Properties predicted by machine learning for possibly hypothetical materials (not simulated directly):

Q: What does ML-r²SCAN give for Cu4Nb3 (Immm)?
A: The ρ(300 K) is 17.9 uOhm cm.

Q: What does ML-PBEsol + SOC give for A15 Ta3Sb?
A: The ρ(300 K) is 73 uOhm cm.

Task: estimate the ML-r²SCAN result for RhCr3Te8 (R-3m).
Answer: ρ(300 K) 75 uOhm cm

Task: estimate the ML-r²SCAN result for Ga5Ni3Ca2 (Ibam).
Answer: ρ(300 K) 38.4 uOhm cm